These calculated values have been blurred a little, so none is exact

Calculations on a Hf atom occupying an In lattice site adjacent to a Ga vacancy (Hf_In–V_Ga) in GaInO4Zn in P2/m, No. 10 (ordered alloy) with approximate HSE06 (remark: Hf_In–v_Ga can rearrange into a lower defect; v_Ga can rearrange into a lower defect) yield a binding energy (positive if they attract) (Hf_In(+1) + v_Ga(-3) → Hf_In–v_Ga(-2)) of 1.17 eV.
Calculations on As interstitial migration in monoclinic O2Zr (charge state +5) with approximate r2SCAN yield a migration barrier (along [1 0 1]) of 2.66 eV.
With approximate r2SCAN, we obtain for Zr migration by the vacancy mechanism in HfO2 in P21/c (monoclinic, on Hf's site, paired with a vacancy of Hf, charge -4) a migration barrier (along [0 0 1]) of 2.32 eV.
With approximate HSE06, we obtain for Mg on Si's site next to Sc on Si's site in 4H-SiC in P63mc a binding energy (positive if they attract) (Mg_Si(-1) + Sc_Si(-1) → Mg_Si–Sc_Si(-2)) of -0.76 eV.
With approximate HSE06, we obtain for a C atom occupying a N lattice site adjacent to an O atom occupying a N lattice site (C_N–O_N) in 2H-AlN a binding energy (positive if they attract) (Fermi level at the conduction band's bottom) of -0.35 eV.
Calculations on N interstitial migration in bixbyite O3Y2 (charge state -3) with approximate r2SCAN (remark: In r2SCAN a form with the displaced host atom further from the guest, or the host further rearranged, lies up to 0.3 eV below the lowest compact form) yield a migration barrier (in all three dimensions) of 2.04 eV.
Calculations on a F vacancy adjacent to a F vacancy (V_F–V_F) in fluorite CaF2 with approximate HSE06 yield a binding energy (positive if they attract) (Fermi level at mid-gap) of -1.44 eV.
Calculations on Hf interstitial migration in zincblende SeZn (charge state +4) with approximate HSE06 (remark: In r2SCAN a form with the displaced host atom further from the guest, or the host further rearranged, lies up to 0.1 eV below the lowest compact form) yield a migration barrier (in all three dimensions) of 0.77 eV.
Calculations on a C atom occupying an Al lattice site adjacent to a Zn atom occupying an Al lattice site (C_Al–Zn_Al) in α-Al2O3 with approximate HSE06 yield a transition level above valence band (+2/+1) of 0.36 eV.
Calculations on B migration by the interstitial mechanism in YOF in R-3m (rhombohedral, charge -1) with approximate r2SCAN (remark: At the lowest form the closed shell isn't the lowest electronic state) yield a migration barrier (within the (0 0 1) plane) of 0.79 eV.
With approximate HSE06, we obtain for a Si vacancy adjacent to a H interstitial defect (V_Si–H_i) in zincblende Si0.5Ge0.5 (ordered alloy) a binding energy (positive if they attract) (between neutral defects) of 2.39 eV.
With approximate HSE06, we obtain for interstitial O next to interstitial O in alpha-quartz SiO2 in P3221 a binding energy (positive if they attract) (O_i(-1) + O_i(-1) → O_i–O_i(-2)) of 0.83 eV.
Calculations on an Al atom occupying a B lattice site adjacent to a C atom occupying a N lattice site (Al_B–C_N) in hexagonal BN with approximate HSE06 yield a binding energy (positive if they attract) (between neutral defects) of -0.22 eV.
Calculations on Mg on a lattice site adjacent to S on a lattice site (Mg_C–S_C) in diamond (C) with approximate HSE06 yield a transition level above valence band (+2/+1) of 0.62 eV.
Calculations on In on Ge's site next to interstitial O in diamond-cubic Ge in Fd-3m with approximate HSE06 yield a binding energy (positive if they attract) (Fermi level at the conduction band's bottom) of -0.13 eV.
Calculations on Ge on Si's site next to a vacancy of Si in diamond cubic Si in Fd-3m with approximate HSE06 (remark: the host may rearrange around Ge_Si–v_Si(-2); the host may rearrange around v_Si(-2)) yield a binding energy (positive if they attract) (Fermi level at the conduction band's bottom) of 0.18 eV.